Values estimated by a neural network

Crystal & Space group & Functional & Remark & Result \\
\hline
Ir(001) on top of anti-CdI2-structured Nb2C(01−12) & - & ML-r2SCAN+rVV10 & this method failed a lab check & interfacial work of separation 5.04 J m-2 \\
Fe2Ni2O5 & P4/mmm, No. 123 & ML-DFT-HSE06 & - & electronic part of the relative permittivity (εel) 5.65 \\
amorphous Sb12As8Se80 & - & ML-r2SCAN+D3 & a learned potential made the glass & predicted gap without tail states 1.29 eV \\
LaGaO3–CaHfO3 heterointerface, coherently strained to (001)-oriented LSAT & - & an ML model of a dielectric-dependent hybrid with spin–orbit coupling & this method failed a lab check & conduction-band offset (CaHfO3 minus LaGaO3) 0.66 eV \\